Estimated by a model fitted to DFT

GaAs (gallium arsenide), In–Si defect pair (In_Ga–Si_As) by ML-predicted HSE -> association energy (positive if bound) for In_Ga^{0} + Si_As^{1-} → (In_Ga–Si_As)^{1-} -0.04 eV
diamond cubic Si (Fd-3m), Zn on Si's site next to interstitial vanadium (V, which isn't a vacancy) by ML-HSE -> association energy (positive if bound) for Fermi level at the valence band maximum 1.64 eV
GaSb (gallium antimonide), Be–W defect pair (Be_Ga–W_Ga) by ML-HSE -> association energy (positive if bound) for Fermi level in the middle of the gap 0.22 eV
HfSiO4 (hafnium silicate) (I41/amd), N–W defect pair (N_O–W_Hf) by surrogate HSE -> association energy (positive if bound) for Fermi level at the valence band maximum -2.83 eV